Q: What does ML-r2SCAN give for calcium cobalt silicide (Ca₂Co₃₀Si₃) (space group Im3̄, no. 204)?
A: The bulk modulus B0 is 169 GPa.